These calculated values have been blurred a little, so none is exact

In2O3 (Ia-3), Ag migration by the interstitial mechanism, bixbyite, charge +1 by approximate r²SCAN => migration barrier (in all three dimensions) 1.32 eV
α-quartz SiO<sub>2</sub> (#154), pair made of a zirconium-for-silicon substitution and a hydrogen interstitial by approximate HSE => binding energy (positive if they attract) (Zr_Si(0) + H_i(-1) → Zr_Si–H_i(-1)) 0.67 eV
monoclinic Ga<sub>2</sub>O<sub>3</sub>, pair made of an iron-for-gallium substitution and a hydrogen interstitial by approximate HSE => binding energy (positive if they attract) (Fe_Ga(+1) + H_i(+1) → Fe_Ga–H_i(+2)) -0.21 eV
ferroelectric orthorhombic HfO<sub>2</sub>, pair made of a nitrogen-for-oxygen substitution and a tantalum-for-hafnium substitution by approximate HSE => binding energy (positive if they attract) (N_O(0) + Ta_Hf(+1) → N_O–Ta_Hf(+1)) 0.07 eV
Si, pair made of substitutional bismuth and substitutional platinum by approximate HSE => binding energy (positive if they attract) (Bi_Si(+1) + Pt_Si(0) → Bi_Si–Pt_Si(+1)) -0.21 eV
zinc-blende CdTe (F-43m), P on Te's site next to interstitial H by approximate HSE => binding energy (positive if they attract) (between neutral defects) 2.17 eV
4H-SiC, pair made of a boron-for-carbon substitution and a scandium-for-silicon substitution by approximate HSE (remark: B_C–Sc_Si can rearrange into a lower defect) => binding energy (positive if they attract) (Fermi level at the conduction band's bottom) -1.15 eV
rhombohedral LaAlO<sub>3</sub>, interstitial arsenic (As<sub>i</sub>) diffusion, -1 charge state by approximate r²SCAN (remark: r2SCAN's barrier changed by -0.35 eV from the smaller supercell to the larger, so it may not be converged in the cell's size) => migration barrier (in all three dimensions) 1.02 eV
GaAs, pair made of an arsenic-on-gallium antisite and a hydrogen interstitial by approximate HSE => binding energy (positive if they attract) (Fermi level at mid-gap) 1.08 eV
tetragonal SrTiO<sub>3</sub>, interstitial boron (B<sub>i</sub>) diffusion, +3 charge state by approximate r²SCAN => migration barrier (in all three dimensions) 1.78 eV
wurtzite ZnO (P63mc), Ag on Zn's site next to Mg on Zn's site by approximate HSE => binding energy (positive if they attract) (Ag_Zn(0) + Mg_Zn(0) → Ag_Zn–Mg_Zn(0)) 0.36 eV
rhombohedral LiTaO<sub>3</sub>, interstitial indium (In<sub>i</sub>) diffusion, +3 charge state by approximate r²SCAN => migration barrier (within the (0 0 1) plane) 3.69 eV
SnO2 (P42/mnm), F migration by the vacancy mechanism, rutile, on O's site, paired with a vacancy of O, charge +1 by approximate r²SCAN (remark: The lowest form has the vacancy as far from the guest as the definition allows, so they may repel, and be kept together only by the definition; In r2SCAN, at the highest saddle, a mostly filled level lies 0.13 eV above the host's conduction edge, so with that method's gap the defect may not hold this charge there) => migration barrier (in all three dimensions) 2.36 eV
α-Al<sub>2</sub>O<sub>3</sub>, pair made of a zinc-for-aluminum substitution and an aluminum vacancy by approximate HSE (remark: Zn_Al–v_Al(+2) can rearrange into a lower defect; Zn_Al–v_Al can rearrange into a lower defect; v_Al(+2) can rearrange into a lower defect; the host may rearrange around v_Al(+2); v_Al can rearrange into a lower defect) => binding energy (positive if they attract) (Zn_Al(0) + v_Al(+2) → Zn_Al–v_Al(+2)) 0.71 eV
GaN (P63mc), Si migration by the vacancy mechanism, wurtzite, on Ga's site, paired with a vacancy of Ga, charge -2 by approximate r²SCAN => migration barrier (within the (0 0 1) plane) 3.44 eV
cubic Y2O3 (Ia-3), Hf on Y's site next to N on O's site by approximate HSE => binding energy (positive if they attract) (Hf_Y(0) + N_O(-1) → Hf_Y–N_O(-1)) 0.68 eV